Estimates for ideal, clean interfaces

Formula, Method, Remark, Result
litharge-structured SnO(001) with an Ir(111) overlayer, ML-estimated r2SCAN+rVV10, this method failed a lab check: a work of adhesion's change between two substrates, work of interfacial separation per unit area 1.91 J/m^2
Pm3̄m PbTiO₃(110)/P4/nmm BaHfN₂(001), ML-estimated r2SCAN+rVV10, -, interface separation energy 0.86 J/m^2
P6/mmm LaZn₅(101̄0)/P6₃/mmc Li₃P(0001), ML-estimated r2SCAN+rVV10, this method failed a lab check: work of separation, interface separation energy 1.2 J/m^2
W5Si3-structured W₅Si₃(101) with a Co(0001) overlayer, ML-estimated r2SCAN+rVV10, "this method has passed no lab check, and failed one on pairs that react", work of interfacial separation per unit area 4.29 J/m^2
P4/nmm HfSiS(001)/I4/mcm Co₂B(101), ML-estimated r2SCAN+rVV10, -, interface separation energy 1.44 J/m^2
Pnma PtSi(100) on P63mc InN(11-20), ML-estimated r2SCAN+rVV10, this method failed a lab check: work of separation, interface separation energy 2.7 J/m^2
R3̄m Sb(011̄5)/P3₁21 Te(101̄0), ML-estimated r2SCAN+rVV10, this method failed a lab check: work of separation, interface separation energy 0.26 J/m^2
Ibam V6Si5(010) on P4/mmm MnPt(110), ML-estimated r2SCAN+rVV10, -, interface separation energy 3.74 J/m^2
P6₃/mcm Hf₅Ge₃(101̄0)/P3̄m1 SnS₂(0001), ML-estimated r2SCAN+rVV10, this method failed a lab check: work of separation, interface separation energy 3.54 J/m^2
Fm3̄m RbBr(110)/Ia3̄ Sc₂O₃(110), ML-estimated r2SCAN+rVV10, -, interface separation energy 0.54 J/m^2
Fm3̄m MgO(100)/F4̄3m YPtSb(100), ML-estimated r2SCAN+rVV10, -, interface separation energy 0.68 J/m^2
Ca(111) on V2C(110) (ζ-Fe2N structure), ML-estimated r2SCAN+rVV10, "this method has passed no lab check, and failed one on pairs that react", work of interfacial separation per unit area 2.27 J/m^2
I4/mmm NbPd₃(112)/Pm3̄m TbZn(110), ML-estimated r2SCAN+rVV10, -, interface separation energy 3.29 J/m^2
P6₃/mmc LiO(101̄2)/Fm3̄m NaBr(100), ML-estimated r2SCAN+rVV10, -, interface separation energy 0.64 J/m^2
R3̄m Ti₅Al₂C₃(0001)/Cmcm KCuO₂(010), ML-estimated r2SCAN+rVV10, this method failed a lab check: work of separation, interface separation energy 0.45 J/m^2
P4₂/mnm IrO₂(100)/Pm3̄n Cr₃Si(100), ML-estimated r2SCAN+rVV10, -, interface separation energy 4.69 J/m^2